Estimated by a model fitted to DFT

Compound	Space group	Case	Method	Result
Si2N2O	Cmc21	migration of interstitial C, orthorhombic, charge 0	estimated HSE06	migration energy 2.11 eV
HfZrO4	Pc	+1 state of P on interstitial sites, ordered ferroelectric	estimated r2SCAN	rate-limiting migration barrier 1 eV
LaAlO3	R-3c	zirconium migration by the interstitial mechanism, rhombohedral, charge +2	estimated r2SCAN	migration barrier 1.84 eV
bixbyite Sc2O3	-	Pd in interstitial configuration with charge 0	estimated HSE06	migration barrier 0.9 eV
β-Si$_{3}$N$_{4}$	P6$_{3}$/m	interstitial vanadium diffusion, singly positive	surrogate r²SCAN	migration barrier 0.63 eV
germanium	-	vacancy-assisted P on Ge sites (with V_Ge) in the -2 charge state	ML-predicted HSE06	migration barrier 1.21 eV
ZnS	F-43m	F hopping via vacancies, zinc-blende, on S's site, paired with a vacancy of S, charge +1	ML-predicted r2SCAN	diffusion barrier 2.47 eV
AlAs	-	Be in interstitial configuration with charge 0, zinc-blende	ML-estimated r2SCAN	migration energy 0.71 eV
C	Fd-3m	vacancy-mediated cobalt diffusion, diamond-cubic, on C's site, paired with a vacancy of C, charge 0	ML-estimated r2SCAN	diffusion barrier 7.02 eV
HfO2	P21/c	+3 state of Co atom at an interstitial site, monoclinic	ML-estimated HSE06	migration barrier 3.51 eV
SnO2	-	interstitial As atom, q = -1, rutile	ML-predicted r2SCAN	migration barrier 0.88 eV
anatase TiO2	-	interstitial Ta atom in charge state +5	surrogate HSE06	migration energy 2.41 eV
rhombohedral YOF	-	Ti_int [+2]	ML-r2SCAN	migration barrier 1.76 eV
InGaZnO4	P2/m	As_int in the +1 charge state, ordered crystalline	ML-r2SCAN	rate-limiting migration barrier 0.81 eV
BN	-	interstitial Cd in charge state 0, hexagonal	ML-predicted r2SCAN	migration barrier 0.07 eV
ZrSiO4	I41/amd	diffusing Al interstitials [+1], zircon-type	ML-estimated r2SCAN	diffusion barrier 1.2 eV
LiTaO3	R3c	vanadium migration by the interstitial mechanism, rhombohedral, charge +5	estimated hybrid DFT (HSE06)	migration barrier 3.05 eV
zinc-blende CdTe	-	S_Te–V_Te pair, q = +2	surrogate r2SCAN	rate-limiting migration barrier 1.16 eV
ZnO	-	Fe_Zn + V_Zn complex in charge state +1, wurtzite	ML-r2SCAN	long-range migration barrier 1.61 eV
CaF2	Fm-3m	As on interstitial sites in charge state -1, fluorite-type	estimated r2SCAN	hopping barrier for long-range diffusion 0.71 eV
zinc-blende ZnSe	-	Sn on interstitial sites [0]	ML-predicted r2SCAN	activation energy for migration 0.71 eV
Cu2O	Pn-3m	Sn_i [+2], cuprite	ML-r2SCAN	activation energy for migration 0.57 eV
bulk 2H-MoS$_{2}$	-	interstitial vanadium diffusion, charge state +2	ML-predicted HSE06	migration barrier 1.41 eV
La2O3	-	diffusing Co interstitials in the -1 charge state, hexagonal	ML-predicted HSE06	diffusion barrier 0.8 eV